Approximate values from a learned model for materials that may not exist:

Compound, Symmetry, Theory, Debye temperature from the mean phonon frequency [K]
Zr2Ru21B6, Fm-3m, ML-r²SCAN, 463
Rb2TiGe2O7, C2/c, ML-r²SCAN, 668
Ba2CuO3, Immm, ML-r²SCAN, 434
Fr2PaF7, C2/c, ML-r²SCAN, 389
Mg2OTe, Pmmn, ML-r²SCAN, 483
silver iron disulfide, P6_3/mmc, ML-r²SCAN, 389
La2OCl4, P2_1/m, ML-r²SCAN, 340
Y4TiC5, I4/mmm, ML-r²SCAN, 630
PdC2N3, Cmcm, ML-r2SCAN+rVV10, 1138
Na3SbOS3, Cmc21, ML-r²SCAN, 403
CuTe2, Pa-3, ML-r²SCAN, 187
Ba3CoIr2O9, C2/c, ML-r²SCAN, 560
K2Ca2Si2O7, P-31m, ML-r²SCAN, 753
AuCr4GeS8, F-43m, ML-r²SCAN, 447
SnHfTeSeO2, P3m1, ML-r2SCAN+rVV10, 426
RbPbBr3, Pnma, ML-r2SCAN+rVV10, 141
Fe(AsO4)F, C2/c, ML-r2SCAN+U, 707
CoGa4B2O10, Pmc2_1, ML-r2SCAN+U, 919
K3LiSi4, Pnma, ML-r²SCAN, 372
TiPd2AuN2F8, P4/nmm, ML-r2SCAN+rVV10, 595
TlCuAsO4, C2/c, ML-r²SCAN, 651
In5BiTe5, R-3m, ML-r2SCAN+rVV10, 149
K9Tl15Bi2Cl26, Pc, ML-r2SCAN+rVV10, 178
Ca3La2Te6, R-3m, ML-r2SCAN+rVV10, 211